Rough figures, taken from calculations and perturbed at random

Within approximate HSE06, the Sn_Hf-Ti_Hf pair in m-HfO2 is found to have a E_B (neutral) of -0.42 eV.
Aluminum at a silicon site paired with silicon substituting for carbon in 4H-SiC was studied in approximate HSE06, where its fixed-charge binding energy for Al_Si(-1) + Si_C(+1) → Al_Si–Si_C(0) equals 0.64 eV.
Within approximate HSE06, a single Al vacancy immediately neighbouring one Zn atom in place of a host Al atom in wurtzite AlN (P63mc) (remark: Zn_Al–v_Al(+1) can rearrange into a lower defect; Zn_Al–v_Al can rearrange into a lower defect; v_Al can rearrange into a lower defect) is found to have a binding energy (positive if they attract) (Zn_Al(0) + v_Al(+1) → Zn_Al–v_Al(+1)) of -0.13 eV.
Nb on Zr's site next to a vacancy of Zr in monoclinic ZrO2 was studied in approximate HSE06 (remark: the host may rearrange around Nb_Zr–v_Zr(+1); the host may rearrange around v_Zr(0); v_Zr can rearrange into a lower defect), where its fixed-charge binding energy for Nb_Zr(+1) + v_Zr(0) → Nb_Zr–v_Zr(+1) equals -0.09 eV.